Estimated by a model fitted to DFT

{"compound": "Pb(001) on Na2O(110)", "method": "ML-estimated r²SCAN+rVV10", "remark": "this method failed a lab check: a work of adhesion's change between two substrates", "work of separation (WoS) [J m-2]": 0.66}
{"compound": "Cmcm ScGe(111) on P63/mmc Ti2GaC(0001)", "method": "ML-estimated r²SCAN+rVV10", "work of interfacial separation [J m-2]": 3.38}
{"compound": "I4/mmm TaNi2(110) on Fm-3m NdS(100)", "method": "ML-estimated r²SCAN+rVV10", "work of interfacial separation [J m-2]": 2.17}
{"compound": "cubic LaSn3(100)/cubic NdSe(100)", "method": "ML-estimated r²SCAN+rVV10", "work of interfacial separation [J m-2]": 1.24}
{"compound": "tetragonal V3B2(100)/Pu2C3-type Y2C3(100)", "method": "ML-estimated r²SCAN+rVV10", "work of interfacial separation [J m-2]": 4.12}
{"compound": "P6/mmm ScB2(0001) on P63/mmc Ru(0001)", "method": "ML-estimated r²SCAN+rVV10", "work of interfacial separation [J m-2]": 5.66}
{"compound": "hexagonal YB2(10-11)/tetragonal Ta5Ge3(110)", "method": "ML-estimated r²SCAN+rVV10", "work of interfacial separation [J m-2]": 3.69}
{"compound": "Ca(111) on AlF3(11−20)", "method": "ML-estimated r²SCAN+rVV10", "remark": "this method failed a lab check: a work of adhesion's change between two substrates", "work of separation (WoS) [J m-2]": 0.89}